Calculated results with some random noise added

formula & symmetry & system & method & remark & result \\
\hline
zinc-blende GaAs & - & one Te atom in place of a host As atom and the Cu-on-Ga substitution side by side & approximate HSE06 & - & association energy for Cu_Ga(-1) + Te_As(+1) → Cu_Ga–Te_As(0) 0.35 eV \\
zinc-blende InP & F-43m & Ga_P substitution & approximate HSE06 & Ga_P(+1) can rearrange into a lower defect & +1/0 thermodynamic level (from VBM) 0.09 eV \\
alpha-SnO & - & single Y atom replacing Sn adjacent to an interstitial H atom & approximate HSE06 & - & binding energy of the neutral pair 1.14 eV \\
polar orthorhombic HfO2 & - & Al on Hf's site next to Al on Hf's site & approximate HSE06 & the host may rearrange around Al_Hf–Al_Hf(0) & energy gain upon Al_Hf(0) + Al_Hf(0) → Al_Hf–Al_Hf(0) 2.1 eV \\
C & - & interstitial Cr atoms in the 0 charge state, diamond-cubic & approximate r2SCAN & At the highest saddle the closed shell isn't the lowest electronic state & hopping barrier for long-range diffusion (in all three dimensions) 2.95 eV \\
wurtzite GaN & P63mc & substitutional Ca on the Ga site immediately neighbouring a single Mn atom replacing Ga & approximate HSE06 & - & energy of the -1/-2 transition above the valence band top 1.87 eV \\
monoclinic ZrO2 & - & La on Zr's site next to Mg on Zr's site & approximate HSE06 & - & charge-conserving binding energy for La_Zr(-1) + Mg_Zr(-2) → La_Zr–Mg_Zr(-3) -0.35 eV \\
orthorhombic Si2N2O & - & C substituting for N & approximate HSE06 & - & +1/0 level, VBM-referenced 0.11 eV \\
SiGe, ordered as zinc blende (the real alloy is random) & - & B interstitial carrying total charge +1 & approximate r2SCAN & - & diffusion barrier (in all three dimensions) 0.65 eV \\
LaAlO3 & - & interstitial P atoms [+5], rhombohedral & approximate r2SCAN & r2SCAN's barrier changed by +0.54 eV from the smaller supercell to the larger, so it may not be converged in the cell's size & hopping barrier for long-range diffusion (in all three dimensions) 1.76 eV \\
Hf0.5Zr0.5O2 in hafnia's polar orthorhombic form, with Hf and Zr in alternate (001) planes & - & nearest-neighbour configuration of an empty Zr lattice site and W occupying one Hf site & approximate HSE06 & v_Zr can rearrange into a lower defect; a level of W_Hf–v_Zr may be missing & binding energy of the pair in charge state 0 1.59 eV \\
4H-SiC & - & Al substituting for Si directly beside a single C vacancy & approximate HSE06 & - & thermodynamic charge transition level (+1/0) from the valence band 1.56 eV \\
silicon & - & substitutional In on the Si site and the Cr interstitial on neighbouring sites & approximate HSE06 & - & pair binding energy at total charge 0 0.44 eV \\
Al2O3 & C2/m & N migration by the vacancy mechanism, θ-phase, on O's site, paired with a vacancy of O, charge +1 & approximate r2SCAN & - & migration enthalpy (along [0 1 0]) 3.04 eV \\
MgO & Fm-3m & N on O's site & approximate HSE06 & - & location of ε(0/-1) above the valence band edge 1.91 eV \\
hexagonal La2O3 & - & N_O-H_i complex & approximate HSE06 & the host may rearrange around N_O–H_i(+2) & +2/0 ionization level above the VBM 1.23 eV \\
wurtzite ZnO & - & F_O substitution next to a Si_Zn substitution & approximate HSE06 & - & binding energy of the complex formed via F_O(+1) + Si_Zn(+2) → F_O–Si_Zn(+3) -1.38 eV \\
BN & F-43m & Si_B-Si_B pair & approximate HSE06 & - & pair binding energy at total charge +2 -0.94 eV \\
cubic CdTe & - & nearest-neighbour configuration of the V_Cd defect and the Cd monovacancy & approximate HSE06 & v_Cd–v_Cd(0) can rearrange into a lower defect; the host may rearrange around v_Cd–v_Cd(0); v_Cd–v_Cd can rearrange into a lower defect & position of the 0/-2 level above the VBM 0.91 eV \\
InGaZnO4 & P2/m & silicon replacing a gallium atom beside gallium on the zinc site, an ordered alloy & approximate HSE06 & - & pair binding energy for a Fermi level at the conduction band's bottom -1.05 eV \\
β-Ga2O3 & - & C occupying one O site directly beside substitutional C on the O site & approximate HSE06 & the host may rearrange around C_O(+2) & complex binding energy, C_O(0) + C_O(+2) → C_O–C_O(+2) 3.23 eV \\
bixbyite Y2O3 & - & one Al atom in place of a host Y atom directly beside an empty Y lattice site & approximate HSE06 & the host may rearrange around Al_Y–v_Y(0); the host may rearrange around v_Y(+2); a lower state of v_Y(+2) may be missing & binding energy with the Fermi level at the host's own trapped hole's level -1.43 eV \\
rutile SnO2 & - & F on O's site next to Ta on Sn's site & approximate HSE06 & - & Fermi-level-dependent binding energy at mid-gap -0.53 eV \\
bixbyite In2O3 & - & Fe interstitial in charge state +2, unpaired electrons: 4 & approximate HSE06 & - & activation energy for migration (in all three dimensions) 1.04 eV \\